Estimates for ideal, clean interfaces

ML-predicted r²SCAN+rVV10 run on tetragonal Ta2Si(112) on top of trigonal MgCl2(0001) (remark: this method failed a lab check: work of separation) finished: work of separation = 0.42 J/m²
ML-predicted r²SCAN+rVV10 run on P4/mmm SrNb4O6(001) on P42/nmc HfO2(001) (remark: this method failed a lab check: work of separation) finished: work of separation = 1.45 J/m²
ML-predicted r²SCAN+rVV10 run on monoclinic V2O5(001) on top of hexagonal CaAgAs(0001) finished: work of separation = 1.56 J/m²
ML-predicted r²SCAN+rVV10 run on orthorhombic FeAl3Si2(001) on top of β-Mo2N(001) finished: work of separation = 3.73 J/m²
ML-predicted r²SCAN+rVV10 run on cubic LaNi2(110) on top of cubic BeSe(110) (remark: this method failed a lab check: work of separation) finished: work of separation = 1.35 J/m²
ML-predicted r²SCAN+rVV10 run on trigonal Ni2In3(10-10) on top of orthorhombic CaBr2(100) (remark: this method failed a lab check: work of separation) finished: work of separation = 0.36 J/m²
ML-predicted r²SCAN+rVV10 run on cubic LaRh2(100) on top of hexagonal Nb4AlC3(0001) finished: work of separation = 3.9 J/m²
ML-predicted r²SCAN+rVV10 run on P63/mmc Mg(0001) on P-3m1 Ba3MgNb2O9(0001) (remark: this method failed a lab check: work of separation) finished: work of separation = 1.21 J/m²